ML-r²SCAN+rVV10 with HSE06 band edges gives Ba₃SiO₅(001) (I4/mcm) covered by Cr(100) (Im3̄m) (remark: this method failed a lab check) an electron injection barrier of 2.33 eV.